Estimates from a network trained on simulations for possibly hypothetical materials.

Cr2(AsO4)I (P21/c) by ML-r²SCAN+U -> predicted energy band gap 1.66 eV